LiInSi2O6 (space group C2/c) by ML-DFT (r2SCAN) → static permittivity 7.3
RaIn2O4 (space group P21/c) by ML-DFT (r2SCAN) → static permittivity 21.6
CaCeO3 (space group Pnma) by ML-DFT (r2SCAN) → static permittivity 30.1
Sr4BiSbO9 (space group P42nm) by ML-r²SCAN and HSE06 → static permittivity 14.8
Li12LuCo4Si3O20 (space group C2) by ML-r²SCAN, with PBEsol+U's ε∞ → static permittivity 13.3
KBaNiIrO6 (space group Pnnm) by ML-DFT (r2SCAN) → static permittivity 20.3
Ni4O7 (space group P-1) by ML-r²SCAN, with HSE06's ε∞ → static permittivity 12.5
Zn(VF6)F (space group C2) by ML-r²SCAN and HSE06 → static permittivity 7.6
Ta2Pt2InGa (space group P-4m2) by ML-DFT (r2SCAN) → static permittivity 25.1
Li4Al2ZnAs4 (space group Cmmm) by ML-r²SCAN and r²SCAN+rVV10 → static permittivity 15.2
Mg3CoScO6 (space group R-3c) by ML-r²SCAN+U → static permittivity 13.3
Rb2SiSb2 (space group Ibam) by ML-r²SCANh → static permittivity 9.2
La2TiS5 (space group Pnma) by ML-DFT (r2SCAN) → static permittivity 25.6
Gd2CuSbSe5 (space group Pnma) by ML-r²SCAN+rVV10 → static permittivity 34.9
ScAl2N3 (space group I4cm) by ML-DFT (r2SCAN) → static permittivity 11.8
K3Bi3O4(OH)4·2H2O (space group Cmc21) by ML-DFT (r2SCAN) → static permittivity 16.5
C20H10N4O2 (space group P-1) by ML-DFT (r2SCAN) → static permittivity 4.70
InGeSe3 (space group P-31m) by ML-r²SCAN and r²SCAN+rVV10 → static permittivity 13.3
CaScPF2 (space group P3m1) by ML-HSEsol → static permittivity 18.5
langasite-type Sr3Ga3TaSi2O14 by ML-DFT (r2SCAN) → static permittivity 13.6
Ba5Ca15B12O36F4 (space group Pnma) by ML-DFT (r2SCAN) → static permittivity 10.8
Ba5Sn2O9 (space group C2/m) by ML-hybrid DFT (HSE06) → static permittivity 20.9
AgAlTe2 (space group I-42d) by ML-r²SCAN and r²SCAN+rVV10 → static permittivity 9.4
CuZnO2 (space group R-3m) by ML-r²SCAN+U, with PBEsol+U's ε∞ → static permittivity 17.0
Zn3NF3 (space group Pm-3m) by ML-DFT (r2SCAN) → static permittivity 15.5
Li3InN2 (space group P42/mnm) by ML-DFT (r2SCAN) → static permittivity 14.9
Ga2GePo (space group I-42d) by ML-HSEsol → static permittivity 17.5
CrP3NO11 (space group R3m) by ML-r²SCAN, with HSE06's ε∞ → static permittivity 7.8
LiGaTe2 (space group Pna21) by ML-r²SCAN+rVV10 → static permittivity 8.9
ZnSnAsP (space group Cc) by ML-DFT (r2SCAN) → static permittivity 14.1
Cd5Fe4S11 (space group Pmn21) by ML-r²SCAN+rVV10 and HSE06 → static permittivity 9.5
Al7O3(AsO4)5 (space group C2) by ML-DFT (r2SCAN) → static permittivity 5.24